Estimates from a network trained on simulations for possibly hypothetical materials (not first-principles results):

Within ML-HSE06, a Cs interstitial in Cs1 Fr1 H2 O2 (space group P-3m1) (remark: further charges may be stable) is found to have a (0/+) level relative to the valence band maximum of 5.01 eV.

B3 C2 Ta2 Zr2 (space group P4/mmm) was studied in ML-r2SCAN (remark: without LO-TO splitting), where its highest-frequency Γ mode without LO–TO splitting equals 892 cm⁻¹.

Within ML-HSE06, Br1 H17 N17 O3 (space group P-1) is found to have a predicted band gap of 2.65 eV.

Within ML-HSE06, RbEu(NH2)3 (space group C2/c) is found to have a predicted band gap of 1.15 eV.

the junction between GaAs1−xSbx (x = 0.375) and InxAl1−xAs (x = 0.4375), strained to Ge (110) was studied in ML-HSE06+SOC (remark: this method failed a lab check), where its conduction band discontinuity ΔE_c (positive if higher in In0.4375Al0.5625As) equals -0.02 eV.

Mg1 O7 P2 S1 (space group P-1) (at 300 K) was studied in ML-r2SCAN+U, where its lattice thermal conductivity κ_l in the absence of isotopic disorder equals 3.6 W m⁻¹ K⁻¹.

Within ML-r2SCAN, a-(BaO)0.59(PbO)0.41 (remark: a learned potential made the glass) is found to have an ε(0) of 15.3.

Within ML-r2SCAN, Se2 Sn2 Y5 (space group Pnma) is found to have an enthalpy of formation of -1.33 eV atom⁻¹.